Surrogate-model predictions

We ran estimated r2SCAN+rVV10 on NbIr (100) deposited on Cu3TaSe4 (110) (remark: this method failed a lab check: work of separation) and found that its work of separation (WoS) is 2.32 J m⁻².
We ran estimated r2SCAN+rVV10 on Ru (10-10) deposited on cubic NbN (100) and found that its work of separation (WoS) is 3.78 J m⁻².
We ran estimated r2SCAN+rVV10 on Pd7Se2 (001) deposited on Ta3AlC2 (0001) and found that its work of separation (WoS) is 3.95 J m⁻².
When Ti2InN (0001) deposited on PrB6 (111) is calculated with estimated r2SCAN+rVV10, the work of separation (WoS) is 4.12 J m⁻².
When TiAl (001) deposited on BAs (110) is calculated with estimated r2SCAN+rVV10 (remark: this method failed a lab check: work of separation), the work of separation (WoS) is 3.84 J m⁻².
We ran estimated r2SCAN+rVV10 on Cmcm VB(010) on Fm-3m BaSe(100) (remark: this method failed a lab check: work of separation) and found that its work of separation (WoS) is 1.34 J m⁻².
When Pt3Si (10-1) deposited on BaSiN2 (010) is calculated with estimated r2SCAN+rVV10 (remark: this method failed a lab check: work of separation), the work of separation (WoS) is 1.7 J m⁻².
When P-3m1 TiTe2(0001) on P63mc Ru7B3(0001) is calculated with estimated r2SCAN+rVV10, the work of separation (WoS) is 2.3 J m⁻².